# Properties predicted by machine learning for real and hypothetical materials (not first-principles results)

When a neutral vacant Se site (Va$_\text{Se}$) in C$_{10}$H$_{14}$Cl$_{4}$ScSe$_{4}$ (space group C2/c) (under selenium-rich conditions) is calculated with ML-r²SCAN+rVV10, the defect formation enthalpy ΔH$_{f}$ is 0.6 eV.
We ran ML-r²SCAN+U on a neutral As vacancy in Sc2As4O13 (space group P21/c) (As-rich) and found that its defect formation enthalpy ΔH$_{f}$ is 8.4 eV.
When a neutral Ga vacancy in Ga4AlSb5 (space group R3m) (Ga-rich) is calculated with ML-r²SCAN+rVV10, the defect formation enthalpy ΔH$_{f}$ is 2.2 eV.
We ran ML-r²SCAN on a neutral vacant Cs site (Va$_\text{Cs}$) in Cs$_{3}$La$_{2}$BiSe$_{6}$ (space group C2/m) (under cesium-rich conditions) and found that its defect formation enthalpy ΔH$_{f}$ is 3.7 eV.
We ran ML-r²SCAN on a neutral vacant Pd site (Va$_\text{Pd}$) in NbPd$_{8}$Cu$_{2}$ (space group C2/m) (under palladium-rich conditions) and found that its defect formation enthalpy ΔH$_{f}$ is 1.3 eV.
We ran ML-r²SCAN on a neutral vacant P site (Va$_\text{P}$) in ordered MgSnAs$_{1.5}$P$_{0.5}$ (space group C2) (under phosphorus-rich conditions) and found that its defect formation enthalpy ΔH$_{f}$ is 2.3 eV.
When a neutral vacant N site (Va$_\text{N}$) in molybdenum dinitride (MoN$_{2}$) (space group P6$_{3}$/mmc) (under nitrogen-rich conditions) is calculated with ML-r²SCAN, the defect formation enthalpy ΔH$_{f}$ is 2.7 eV.
When a neutral Rb vacancy in K4Rb2Ta12O33 (space group P-1) (Rb-rich) is calculated with ML-r²SCAN, the defect formation enthalpy ΔH$_{f}$ is 5.0 eV.